Machine-learning estimates, not calculations

A nearest-neighbor pair of a Fe interstitial and C replacing a Si atom in 3C-SiC was studied in ML-predicted HSE06 (remark: shallow levels aren't counted), where its transition level below conduction band (+1/0) equals 0.18 eV.
A defect pair of a H interstitial defect and a vanadium interstitial defect in monoclinic hafnium dioxide was studied in ML-HSE06 (remark: shallow levels aren't counted), where its (-1/-2) level's depth below the conduction band minimum equals 0.47 eV.